Y2Ta3Ag2Ge3 (Fmmm)
functional: ML-r2SCAN meta-GGA
Drude plasma frequency: 2.68 eV

Ca₃Ag₂Ge (P3̄m1, no. 164)
functional: ML-r2SCAN meta-GGA
Drude plasma frequency: 3.26 eV

MgMnGe (Pnma, no. 62)
functional: ML-r2SCAN meta-GGA
Drude plasma frequency: 1.77 eV

Ba₃Au₂Sn₇ (I4̄3m, no. 217)
functional: ML-r2SCAN meta-GGA
Drude plasma frequency: 2.73 eV

Sn₃Pt₄In₆ (Pm3̄m, no. 221)
functional: ML-r2SCAN meta-GGA
Drude plasma frequency: 5.14 eV

PbNbS2 (P63/mmc)
functional: ML-r2SCAN meta-GGA
Drude plasma frequency: 4.20 eV

La4Y6Sc5Al30 (P6/mmm)
functional: ML-r2SCAN meta-GGA
Drude plasma frequency: 2.95 eV

Fe₂RhZn (R3m, no. 160)
functional: ML-r2SCAN+rVV10
Drude plasma frequency: 5.55 eV

Cd₇Ga₂Sn₇Sb₉As₄ (R3m, no. 160)
functional: ML-r2SCAN meta-GGA
Drude plasma frequency: 1.31 eV

ZrSc₄Pa₈Te₂₀ (C2/m, no. 12)
functional: ML-r2SCAN meta-GGA
Drude plasma frequency: 1.03 eV

ZrMnRhIr (P42/mmc)
functional: ML-r2SCAN meta-GGA
Drude plasma frequency: 3.59 eV

NbW₆Mo₅ (Immm, no. 71)
functional: ML-r2SCAN meta-GGA
Drude plasma frequency: 6.81 eV

InCu3B3Mo12Pd3 (P3m1)
functional: ML-r2SCAN meta-GGA
Drude plasma frequency: 3.05 eV

Hf₆ZnSiPt₂₄ (P6̄, no. 174)
functional: ML-r2SCAN meta-GGA
Drude plasma frequency: 2.20 eV

Sr₁₆YSc₃Au₄ (P4mm, no. 99)
functional: ML-r2SCAN meta-GGA
Drude plasma frequency: 1.58 eV

Mg5Ga5Al2 (C2/m)
functional: ML-r2SCAN meta-GGA
Drude plasma frequency: 6.62 eV